1. La4Y3Mg6Al28Ni (P6/mmm): ML-r2SCAN meta-GGA intrinsic resistivity at 300 K 28.4 μΩ cm
2. Fe3GaC2 (P63/mmc): ML-r2SCAN meta-GGA intrinsic resistivity at 300 K 48 μΩ cm
3. Nb7Cr4Fe3Ge3 (P-3m1): ML-DFT (PBEsol) intrinsic resistivity at 300 K 140 μΩ cm
4. Ba2Ag3Ga5 (Ibam): ML-r2SCAN meta-GGA intrinsic resistivity at 300 K 54 μΩ cm
5. SrZn2Si2 (I4/mmm): ML-r2SCAN meta-GGA intrinsic resistivity at 300 K 19.4 μΩ cm
6. La3Sc4In2Ge3Pt6 (P1): ML-r2SCAN meta-GGA intrinsic resistivity at 300 K 92 μΩ cm
7. BaY2HfGa12Pt (I4/mmm): ML-r2SCAN meta-GGA intrinsic resistivity at 300 K 26.5 μΩ cm
8. La3CrHg6Rh (Pmm2): ML-r2SCAN meta-GGA intrinsic resistivity at 300 K 106 μΩ cm